{"compound": "As4Hf3O18Sn", "space_group": "No. 12", "method": "ML-r²SCAN", "energy separation between the two highest valence bands [eV]": 0.01}
{"compound": "Be2NaO10P3", "space_group": "No. 15", "method": "ML-r²SCAN", "elastic tensor component C12 [GPa]": 27}
{"compound": "ordered Cs0.5K1.5RbAs", "space_group": "No. 44", "method": "ML-r2SCAN+rVV10", "energy separation between the two highest valence bands [eV]": 0.01}
{"compound": "AsSc", "space_group": "No. 141", "method": "ML-r²SCAN", "bulk resistivity × electron mean free path [×10⁻¹⁶ Ω m²]": 58}
{"compound": "Ba3Cu2P4", "space_group": "No. 12", "method": "ML-r²SCAN", "A^U": 0.27}
{"compound": "La2CuPt3P4", "space_group": "P-4m2", "method": "ML-r²SCAN", "interband contribution to ε2 at 5 eV": 9}
{"compound": "CuAu3(100) deposited on CrSBr(001)", "method": "ML-r2SCAN+rVV10 with HSE06 band edges", "remark": "this method failed a lab check", "hole barrier height [eV]": 1.4}
{"compound": "Ag4Ba2CaP4Sr", "space_group": "No. 2", "method": "ML-HSE", "electronic dipole polarizability [Å³ per formula unit]": 50}
{"compound": "AsBi2Sr2Ti2", "space_group": "No. 139", "method": "ML-r2SCAN+rVV10", "bulk modulus under hydrostatic loading [GPa]": 50}
{"compound": "GaNb4Y", "space_group": "No. 216", "method": "ML-r²SCAN", "interband contribution to ε2 at 0.5 eV": 98}
{"compound": "CoK2S2", "space_group": "No. 72", "method": "ML-r2SCAN+rVV10", "separation of the two highest valence bands in the VBM spin channel [eV]": 0.01}
{"compound": "PtHfF5", "space_group": "C2/c", "method": "ML-r2SCAN shifted to the HSE06 gap", "coefficient of direct absorption for 589 nm light [per μm]": 0}